Task: estimate the ML-r2SCAN result for In2Ge2S3 [P2221].
Answer: optical dielectric constant calculated with r2SCAN 12

Task: estimate the ML-r2SCAN result for Cu6HfO20Ti6 [R-3m, No. 166].
Answer: optical dielectric constant calculated with r2SCAN 7.4

Q: What does ML-r2SCAN and r2SCAN+rVV10 give for GaI4Sc [C2/m, No. 12]?
A: The electronic part of the relative permittivity (ε_el) is 6.1.

Q: What does ML-r2SCAN give for InO6SbSr2 [P1, No. 1]?
A: The electronic part of the relative permittivity (ε_el) is 3.9.

Q: What does ML-r2SCAN give for K2AlB3HN5 [P21]?
A: The optical dielectric constant calculated with r2SCAN is 3.2.

Task: estimate the ML-HSE06 result for Cs8Sb2Te [Immm, No. 71].
Answer: electronic part of the relative permittivity (ε_el) 5.4

Task: estimate the ML-r2SCANh result for La4O5Te [Cc, No. 9].
Answer: electronic part of the relative permittivity (ε_el) 5.2

Task: estimate the ML-HSE06 result for As4LiLuS7Sr [P-4, No. 81].
Answer: electronic part of the relative permittivity (ε_el) 6.6

Task: estimate the ML-HSE06 result for I2O6Ti [P21/c, No. 14].
Answer: electronic part of the relative permittivity (ε_el) 4.5

Q: What does ML-r2SCANh give for Sr3Rh2O6 [P41212]?
A: The electronic part of the relative permittivity (ε_el) is 5.1.

Task: estimate the ML-r2SCAN result for Ba6Ga2HIN6 [P42/m, No. 84].
Answer: optical dielectric constant calculated with r2SCAN 5.8

Q: What does ML-r2SCAN and r2SCAN+rVV10 give for Tl3PSe2S [Pmn21]?
A: The electronic part of the relative permittivity (ε_el) is 9.

Task: estimate the ML-r2SCAN result for Bi2CaSe4 [Fd-3m, No. 227].
Answer: optical dielectric constant calculated with r2SCAN 8

Task: estimate the ML-r2SCAN result for Fr3O9Rb3SeTe2 [P-1, No. 2].
Answer: optical dielectric constant calculated with r2SCAN 2.8

Task: estimate the ML-r2SCAN result for Ba2Sr3BiSbO12 [R3].
Answer: electronic part of the relative permittivity (ε_el) 3.9

Task: estimate the ML-r2SCAN+rVV10 and HSE06 result for GdRbS2 [R-3m, No. 166].
Answer: electronic part of the relative permittivity (ε_el) 4.4